Estimated by a model fitted to DFT

Task: estimate the ML-predicted r2SCAN+rVV10 result for hexagonal Ru₇B₃ (10-10) grown on cubic MgCu₂ (100).
Answer: work of separation W_sep 3.7 J/m^2